Estimates, from a fitted model

# ML-estimated volume per atom [Å³ per atom]
FGaO<sub>4</sub>Se = 12.47
CeCr<sub>12</sub> = 13.22
Tl5S5Br = 27.7
ZrH7TeO4F5 = 10.82
Li<sub>4</sub>TiSn<sub>2</sub> = 18.79
MnIr<sub>2</sub>Pb = 15.94
TlY<sub>2</sub>Cu<sub>3</sub>S<sub>5</sub> = 20.4
Ce3ScI3 = 34.7
Fe2Mg (space group P63/mmc) = 14.13
GePr₃Tl₄ = 27.3
NbHfGa<sub>3</sub> = 16.99
Li2PtS = 14.25
Ca<sub>2</sub>Nb = 31.7
Ca<sub>3</sub>AuO = 21.9
Gd(SbO<sub>3</sub>)<sub>3</sub> = 12.53
TbSnPt<sub>2</sub> (space group Fm-3m) = 19.85